Estimates for ideal, clean interfaces

[surrogate r²SCAN+rVV10] Pbam Ru5Si3 (010) on P6/mmm yttrium disilicide (11-20): work of separation = 3.48 J/m²